Surrogate-model predictions for materials that may not exist (not calculations).

crystal & theory & remark & hole barrier from the first layer into the second [eV] \\
\hline
In0.6875Al0.3125P/ZnS0.375Se0.625 on Al0.875Ga0.125Sb(001) & ML-HSE06 + SOC & this method failed a lab check & 0.25 \\